At the ML-r²SCAN+rVV10 with HSE06 band edges level, W(110) on GeO2(110) (rutile structure) shows a Schottky barrier to the conduction band of 0.8 eV.
At the ML-r²SCAN+rVV10 with HSE06 band edges level, Ba(110)/SrMoO₄(112) (scheelite type) shows a Schottky barrier to the conduction band of 0.4 eV.